RaTiTeO6(11-24) surface (space group P-31c, #163), from the bulk band edges / ML-HSE06 / ionization potential 7.8 eV
Ag3Y/a-Al2O3 / ML-r2SCAN (remark: a learned potential made the glass) / unrelaxed Wad 1.9 J m-2
Zr3Mn18Ga10Sn8 (space group Immm) / ML-r2SCAN / Drude plasma frequency 2.0 eV
amorphous Sb78Ta22 oxide / an ML model of a learned potential / specific mass 5.0 g/cc
Mo3Si on β-Ga2O3(100) / ML-r2SCAN with HSE06 band edges (remark: this method failed a lab check) / φBn 0.4 eV
non-crystalline Se0.64As0.28Sb0.08 / ML-r2SCAN+rVV10 (remark: a learned potential made the glass) / per-atom formation energy 0.0 eV/atom
Ti2Mn2CoIrSi2 (space group P1, #1) / ML-r2SCAN / modulus of rigidity 137 GPa
Ba2SrTeO6 (space group Fm-3m, #225), missing O atom (v_O) / ML-DD-RSH-CAM (remark: further charges may be stable) / ε(+/0) − Ev 3.6 eV
GaSnAsS (space group P3m1, #156) / ML-r2SCAN+rVV10 / modulus of rigidity 20 GPa
LaTa2Ge2(1 0 5) surface (space group I4/mmm, #139) / ML-PBEsol / specific surface energy 1.8 J m-2
NaHo9Si6O26 (space group P3, #143) / ML-r2SCAN / enthalpy of formation -3.6 eV/atom
calcium zirconate (CaZrO3) (space group R-3, #148), (0001) slab / an ML model of the study of adsorption in HSE06 (starting from r2SCAN's structures) / energy of fluorine adsorption with the Heyd–Scuseria–Ernzerhof (HSE06) functional 1.8 eV
Cs2SeF4(1 0 1) surface (space group P4/mmm, #123) / ML-r2SCAN / ionization potential 4.3 eV
Ti4PTe5(1 1 -1) surface (space group C2/m, #12) / an ML model of the study of adsorption in HSE06+D4 (starting from r2SCAN+rVV10's structures) / ΔE_ads(CO) at the HSE06-D4 level -0.9 eV
Li2Mg2AlZn2F13 (space group P42nm, #102) / ML-r2SCAN / enthalpy of formation -3.3 eV/atom
VAgO2F3 (space group C2221, #20) / ML-r2SCAN and HSE06 / static dielectric constant ε0 12